ML estimates for possibly hypothetical materials

crystal	theory	remark	work of separation [J m⁻²]
CaGeN2(001)/tellurium(10-10)	ML-r2SCAN+rVV10	this method failed a lab check	1.13
barium oxide (100)/InGaAs2(100) [zincblende (110)]	ML-r2SCAN+rVV10	this method failed a lab check	0.59
P63/mmc TaS2(0001) on Fm-3m TmN(100)	ML-r2SCAN+rVV10	this method failed a lab check	1.01
I-42d CuAlSe2(101) on P-3c1 Mg4Nb2O9(0001)	ML-r2SCAN+rVV10	this method failed a lab check	0.69
copper diselenide (010)/tetragonal hafnium oxide (001)	ML-r2SCAN+rVV10	this method failed a lab check	0.44
hafnium tritelluride (10-1)/ruthenium disulfide (100)	ML-r2SCAN+rVV10	this method failed a lab check	0.72
SrSn2As2(0001)/silicon carbide (110) [F-43m]	ML-r2SCAN+rVV10	this method failed a lab check	1.07
BaMg2Bi2(10-11)/magnesium fluoride (110)	ML-r2SCAN+rVV10	this method failed a lab check	0.55